{"formula": "GaSnAsO6", "sg": "P-31c", "xc": "ML-r2SCAN shifted to the HSE06 gap", "refractive index at 589 nm (across c)": 2.0}
{"formula": "LaSbO4", "sg": "I41md", "xc": "ML-r2SCAN shifted to the HSE06 gap", "refractive index at 589 nm (across c)": 2.0}
{"formula": "LiAlSiO4", "sg": "R3", "xc": "ML-r2SCAN shifted to the HSE06 gap", "refractive index at 589 nm (across c)": 1.6}
{"formula": "Gd2ScInO6", "sg": "R3m", "xc": "ML-r2SCAN shifted to the HSE06 gap + SOC", "refractive index at 589 nm (across c)": 2.1}
{"formula": "Cs3Y3Si2W6O28", "sg": "P-3m1", "xc": "ML-r2SCAN shifted to the HSE06 gap", "refractive index at 589 nm (across c)": 1.8}
{"formula": "CdHg3O4", "sg": "P3m1", "xc": "ML-r2SCAN shifted to the HSE06 gap", "refractive index at 589 nm (across c)": 2.5}
{"formula": "TlBOSe", "sg": "I-4m2", "xc": "ML-r2SCAN+rVV10 shifted to the HSE06 gap", "refractive index at 589 nm (across c)": 3.0}
{"formula": "Ba8As3PI4", "sg": "R-3m", "xc": "ML-r2SCAN+rVV10 shifted to the HSE06 gap", "refractive index at 589 nm (across c)": 2.8}
{"formula": "CsDyO2", "sg": "R-3m", "xc": "ML-r2SCAN shifted to the HSE06 gap", "refractive index at 589 nm (across c)": 2.0}
{"formula": "NaSnCl3", "sg": "R3c", "xc": "ML-r2SCAN+rVV10 shifted to the HSE06 gap", "refractive index at 589 nm (across c)": 2.0}
{"formula": "MgMnO3", "sg": "R-3", "xc": "ML-r2SCAN+U shifted to the HSE06 gap", "refractive index at 589 nm (across c)": 2.4}
{"formula": "Ca3Mn2O6", "sg": "I4/mmm", "xc": "ML-r2SCAN+U shifted to the HSE06 gap", "refractive index at 589 nm (across c)": 2.2}
{"formula": "HfOS", "sg": "P4/nmm", "xc": "ML-r2SCAN shifted to the HSE06 gap", "refractive index at 589 nm (across c)": 3.0}
{"formula": "BaV5O8", "sg": "R-3m", "xc": "ML-r2SCAN+U shifted to the HSE06 gap", "refractive index at 589 nm (across c)": 2.5}
{"formula": "CsRb2Au3P2", "sg": "R-3m", "xc": "ML-r2SCAN shifted to the HSE06 gap + SOC", "refractive index at 589 nm (across c)": 3.5}
{"formula": "NaScF4", "sg": "I4_1/a", "xc": "ML-r2SCAN shifted to the HSE06 gap", "refractive index at 589 nm (across c)": 1.5}
{"formula": "Na7TlCl8", "sg": "R-3m", "xc": "ML-r2SCAN+rVV10 shifted to the HSE06 gap", "refractive index at 589 nm (across c)": 1.7}
{"formula": "CaPbMgCl6", "sg": "P-31c", "xc": "ML-r2SCAN shifted to the HSE06 gap + SOC", "refractive index at 589 nm (across c)": 1.9}
{"formula": "K3MgBr5", "sg": "I4/mcm", "xc": "ML-r2SCAN+rVV10 shifted to the HSE06 gap", "refractive index at 589 nm (across c)": 1.7}
{"formula": "BeCa2Ti2H14", "sg": "I4/mmm", "xc": "ML-r2SCAN shifted to the HSE06 gap", "refractive index at 589 nm (across c)": 2.4}
{"formula": "FrLi2NbS4", "sg": "I-42m", "xc": "ML-r2SCAN+rVV10 shifted to the HSE06 gap", "refractive index at 589 nm (across c)": 2.3}
{"formula": "BiAsO3", "sg": "R3m", "xc": "ML-r2SCAN shifted to the HSE06 gap", "refractive index at 589 nm (across c)": 2.2}
{"formula": "Ra3NiTa2O9", "sg": "P-3m1", "xc": "ML-r2SCAN shifted to the HSE06 gap", "refractive index at 589 nm (across c)": 2.1}
{"formula": "Ba4ZrTi3O12", "sg": "R-3m", "xc": "ML-r2SCAN shifted to the HSE06 gap", "refractive index at 589 nm (across c)": 2.2}